Surrogate-model predictions

crystal	space group	case	functional	remark	result
monoclinic HfO2	P21/c	complex of a C_i interstitial and a Li atom at an interstitial site	surrogate HSE06	shallow levels aren't counted	-1/-2 thermodynamic level (from VBM) 4.94 eV
c-In2O3	-	Mg on In's site next to Se on O's site	estimated HSE06	shallow levels aren't counted	transition level above valence band (+1/-1) 1.96 eV
monoclinic Ga2O3	-	nearest-neighbor pair of interstitial potassium and substitutional silver on the gallium sublattice	ML-predicted HSE06	shallow levels aren't counted	location of ε(+1/0) above the valence band edge 1.15 eV
θ-Al2O3	-	I_O-V_Al pair	ML-estimated HSE06	-	binding energy of the pair in charge state +1 4.92 eV
4H-SiC	P63mc	Mg_Si-Te_C complex	surrogate HSE06	-	binding energy (positive if they attract) (Mg_Si(0) + Te_C(+2) → Mg_Si–Te_C(+2)) 1.62 eV
quartz-type GeO2	-	nearest-neighbor pair of tin in place of one germanium atom and hafnium substituting for germanium	ML-predicted HSE06	-	binding energy of the neutral pair -0.07 eV
monoclinic ZrO2	-	In_Zr-Ti_Zr complex	ML-predicted HSE06	-	binding energy (positive if they attract) (In_Zr(+1) + Ti_Zr(0) → In_Zr–Ti_Zr(+1)) 0.29 eV
α-quartz SiO2	-	Cu atom at an interstitial site beside Ge replacing a Si atom	ML-predicted HSE06	-	neutral-state association energy 1.27 eV
beta-Si3N4	P63/m	La_Si-Ti_Si pair	ML-predicted HSE06	-	complex binding energy with E_F at the conduction band's bottom -0.7 eV
zinc-blende GaAs	-	nearest-neighbor pair of an iron atom at an interstitial site and hafnium in place of one gallium atom	ML-predicted HSE06	-	energy released by the reaction Hf_Ga(+1) + Fe_i(+1) → Hf_Ga–Fe_i(+2) -0.2 eV
orthorhombic Si2N2O	-	C_N-Se_N pair	ML-HSE06	-	energy lowering upon pairing, C_N(-1) + Se_N(-1) → C_N–Se_N(-2) -0.35 eV
wurtzite ZnO	P63mc	complex of an extra N atom between lattice sites and the Mg-on-Zn substitution at nearest-neighbour separation	estimated HSE06	-	binding energy associated with Mg_Zn(0) + N_i(-1) → Mg_Zn–N_i(-1) 0.27 eV
2H-AlN	-	B_Al-Ni_i complex	surrogate HSE06	-	stabilization energy of the pair in B_Al(0) + Ni_i(+2) → B_Al–Ni_i(+2) 1.06 eV
C	Fd-3m	O interstitial adjacent to N substituting for C	ML-estimated HSE06	-	pair binding energy for a Fermi level at mid-gap 2.04 eV
zinc-blende SiGe	-	single Be atom replacing Si with the V_Si defect as its nearest neighbour, an ordered alloy	surrogate HSE06	-	binding energy in the neutral charge state 1.04 eV
wurtzite GaN	P63mc	substitutional Cl on the N sublattice paired with a Fe atom occupying a Ga site	ML-HSE06	shallow levels aren't counted	+2/+1 charge-state transition energy above the VBM 1.22 eV